Neural-network predictions for known or invented materials (not first-principles results):

[ML-r²SCAN] TmSc₃O₆ (Ia3̄): energy of cohesion = 7.2 eV per atom
[ML-r²SCAN] AgTaAs₂O₆(As₂O₇) (P2₁2₁2₁): energy of cohesion = 4.6 eV per atom
[ML-r²SCAN] Sr3Ca6Mg (P21/m): energy of cohesion = 1.9 eV per atom
[ML-r2SCAN+rVV10] KNa₃Br₄ (Cmmm): energy of cohesion = 3.1 eV per atom